Note: every value here is a machine-learned estimate of the named method's result; none was calculated or measured. Some random noise has been added.

Evaluating the relaxed separation energy per unit area for the Ru (0001)/V-terminated VB2 (0001) (aluminium diboride structure) junction incorporating an amount of hydrogen equivalent to 1/4 ML (remark: this method has passed no lab check, and failed one on pairs that react) with ML-r2SCAN+rVV10 gives 5.3 J/m2.
Going by ML-HSE, the pair binding energy for neutral defects (positive means attraction) for Na on Zn's site next to interstitial Zr in wurtzite ZnO (P63mc) should be about 3.3 eV.
Evaluating the segregation energy (dopant energy at the best interface site minus that inside the semiconductor) for Mo3Si (A15) on Si (111) with a single carbon atom replacing Si at the interface (remark: an idealized interface) with ML-r²SCAN gives 0.6 eV.
The ML-HSE functional places the E_bind (positive means attraction) for neutral pair from neutral constituents for Ti_{Cd}-S_{i} in zinc blende cadmium telluride at 2.35 eV.
Based on ML-HSE, the complex binding energy (isolated defects minus complex) for neutral pair from neutral constituents for a pair made of nickel at an interstitial site and substitutional bismuth on the magnesium site in rock salt magnesia is estimated at 2.3 eV.
The ML-r²SCAN number for the impurity-modified work of separation of Pd (111) bonded to MoO2 (100) (tugarinovite structure) with 11.0 atoms of nitrogen per square nanometre in between (remark: not checked against measurements) is 0.1 J/m2.
Entry for the vacancy-centred SeV cluster in Si after capturing the B_i defect (remark: all defects neutral): ML-HSE stepwise interstitial binding energy = about 5.6 eV.
With exchange and correlation described by ML-HSE, the binding energy (neutral pair from neutral constituents, isolated defects minus complex) for the vacancy-Fe pair (Vac_Si–Feᵢ) in zinc blende SiC is 7.55 eV.
